Mg₂Hf₅O₁₂ (P1, #1) / ML-r2SCAN / mean lattice thermal conductivity with one isotope of each element at 300 K by the Boltzmann equation in r2SCAN 5.2 W/(m K)
copper uranate (P2₁/c, #14), for T = 300 K / ML-r2SCAN / isotopically pure lattice thermal conductivity 7.2 W/(m K)
Ga₂TiO₅ (P6₃/mcm, #193), for T = 300 K / ML-r2SCAN / isotopically pure lattice thermal conductivity 5.1 W/(m K)
Ba₂LuScH₂O₄ (C2, #5), for T = 300 K / ML-r2SCAN / isotopically pure lattice thermal conductivity 3.5 W/(m K)
BaCsInSe₃ (Cmcm, #63), for T = 300 K / ML-r2SCAN+rVV10 / isotopically pure lattice thermal conductivity 0.76 W/(m K)
Rb₂BiSbTe₄ (R3, #146), temperature: 300 / ML-r2SCAN / mean lattice thermal conductivity with one isotope of each element at 300 K by the Boltzmann equation in r2SCAN 0.43 W/(m K)
Sr₄TiSn₃O₁₂ (Immm, #71), for T = 300 K / ML-r2SCAN / isotopically pure lattice thermal conductivity 3.6 W/(m K)
Ag₂CdSiTe₃S (P4/nmm, #129) / ML-r2SCAN / mean lattice thermal conductivity with one isotope of each element at 300 K by the Boltzmann equation in r2SCAN 0.60 W/(m K)
Hg₆GeS₈ (P4̄2m, #111), for T = 300 K / ML-r2SCAN+rVV10 / isotopically pure lattice thermal conductivity 0.39 W/(m K)
Zn₇Ag₂GeTe₄S₉ (I4̄, #82), for T = 300 K / ML-r2SCAN+rVV10 / isotopically pure lattice thermal conductivity 1.69 W/(m K)
Mg₄Sb₂O₉ (P3̄c1, #165), for T = 300 K / ML-r2SCAN / isotopically pure lattice thermal conductivity 11.3 W/(m K)
cerium vanadate (I4₁/amd, #141), for T = 300 K / ML-r2SCAN / isotopically pure lattice thermal conductivity 7.4 W/(m K)
CsCaVO₄ (P1̄, #2), temperature: 300 / ML-r2SCAN / mean lattice thermal conductivity with one isotope of each element at 300 K by the Boltzmann equation in r2SCAN 0.90 W/(m K)
NaZn₂InTe₄ (P4₂/mnm, #136), for T = 300 K / ML-r2SCAN / isotopically pure lattice thermal conductivity 1.17 W/(m K)
ordered Al₁.₅Ga₁.₅AsSe₆ (P1̄, #2) / ML-r2SCAN+rVV10 / mean lattice thermal conductivity with one isotope of each element at 300 K by the Boltzmann equation in r2SCAN 1.47 W/(m K)
Ba₃Sr₂AlSi₂P₇ (Cm, #8), for T = 300 K / ML-r2SCAN / isotopically pure lattice thermal conductivity 1.76 W/(m K)
Mg₆Te₅S (C2/m, #12) / ML-r2SCAN+rVV10 / mean lattice thermal conductivity with one isotope of each element at 300 K by the Boltzmann equation in r2SCAN 2.09 W/(m K)
NaPdF₄ (C2/m, #12), for T = 300 K / ML-r2SCAN / isotopically pure lattice thermal conductivity 3.04 W/(m K)
Sc₂Sn₂O₇ (C2/m, #12) / ML-r2SCAN / mean lattice thermal conductivity with one isotope of each element at 300 K by the Boltzmann equation in r2SCAN 5.7 W/(m K)
CsWMoTe4 (Pbcm), temperature: 300 / ML-r2SCAN / mean lattice thermal conductivity with one isotope of each element at 300 K by the Boltzmann equation in r2SCAN 1.54 W/(m K)
Rb₃LaY₂S₆ (C2/m, #12) / ML-r2SCAN / mean lattice thermal conductivity with one isotope of each element at 300 K by the Boltzmann equation in r2SCAN 2.76 W/(m K)
Rb₂HfO₂(O₂) (C2/c, #15), temperature: 300 / ML-r2SCAN / mean lattice thermal conductivity with one isotope of each element at 300 K by the Boltzmann equation in r2SCAN 1.52 W/(m K)
potassium chromium disulfide (R3̄m, #166), temperature: 300 / ML-r2SCAN+rVV10 / mean lattice thermal conductivity with one isotope of each element at 300 K by the Boltzmann equation in r2SCAN 10.3 W/(m K)
K5In5Sb9As6P5 (P21/m), at 300 K / ML-r2SCAN / isotopically pure lattice thermal conductivity 0.98 W/(m K)